Estimates for ideal, clean interfaces

compound & theory & remark & result \\
\hline
FeRh (100) (Pm-3m)/Ti₂O₃ (11-20) (R-3c) junction & ML-r2SCAN+rVV10 & - & separation work 2.73 J/m2 \\
Re (0001)/MgF₂ (110) & ML-r2SCAN+rVV10 & this method failed a lab check: a work of adhesion's change between two substrates & ideal work of separation (W_sep) 0.67 J/m2 \\
InBr (010) (Cmcm)/GeAsSe (001) (Pnna) junction & ML-r2SCAN+rVV10 & - & separation work 0.28 J/m2 \\
I4/mcm Mo5Ge3(110) on F-43m CuI(110) & ML-r2SCAN+rVV10 & this method failed a lab check: work of separation & separation work 1.4 J/m2 \\
TiO (001) (C2/m)/TaSi₂ (0001) (P6₄22) junction & ML-r2SCAN+rVV10 & - & separation work 2.89 J/m2 \\
LaVO₄ (001) (P2₁/c)/BaMg₂P₂ (0001) (P-3m1) junction & ML-r2SCAN+rVV10 & - & separation work 0.8 J/m2 \\
Ag(001) on Na2O(110) (antifluorite structure) & ML-r2SCAN+rVV10 & this method failed a lab check: a work of adhesion's change between two substrates & ideal work of separation (W_sep) 0.95 J/m2 \\
F-43m ZnTe(110) on F-43m NbFeSb(110) & ML-r2SCAN+rVV10 & - & separation work 1.99 J/m2 \\
V₆Si₅ (110) (Ibam)/W₂B (101) (I4/mcm) junction & ML-r2SCAN+rVV10 & - & separation work 5.08 J/m2 \\
V₂C (010) (Pbcn)/ScGe (010) (Cmcm) junction & ML-r2SCAN+rVV10 & - & separation work 2.96 J/m2 \\
4H SiC (0001)B/K₃Sb (0001) (P6₃/mmc) junction & ML-r2SCAN+rVV10 & - & separation work 1.82 J/m2 \\
R-3m MoB2(10-11) on Immm Ti3B4(001) & ML-r2SCAN+rVV10 & - & separation work 4.91 J/m2 \\
FeCo (110) (Pm-3m)/YScO₃ (001) (Pnma) junction & ML-r2SCAN+rVV10 & this method failed a lab check: work of separation & separation work 1.79 J/m2 \\
Ti₂O₃ (01-12) (R-3c)/BaSrTi₂O₆ (100) (I4mm) [perovskite (110)] junction & ML-r2SCAN+rVV10 & this method failed a lab check: work of separation & separation work 1.51 J/m2 \\
Ti₅Al₂C₃ (0001) (R-3m)/Ho (10-11) (P6₃/mmc) junction & ML-r2SCAN+rVV10 & - & separation work 2.92 J/m2 \\
V (100) (Im-3m)/ThRh₃ (110) (Pm-3m) junction & ML-r2SCAN+rVV10 & - & separation work 5.74 J/m2 \\